Ag2HfF6 (P42/mnm), at 300 K
functional: ML-r2SCAN meta-GGA
isotopically pure lattice thermal conductivity: 0.80 W/(m K)

AlGaAs (12.5% Al)/In0.125Al0.8125Ga0.0625As heterostructure grown on GaSb(001)
functional: ML-HSE06 + spin-orbit coupling
remark: this method failed a lab check
hole barrier from the first layer into the second: 0.40 eV

amorphous B41La36N13Si10 oxide
functional: ML-r2SCAN+rVV10
remark: a learned potential made the glass
Young's modulus: 66 GPa

Nb2C(0001)–CuPd(110) interface
functional: ML-r2SCAN+rVV10
remark: this method failed a lab check
work of separation: 4.69 J/m²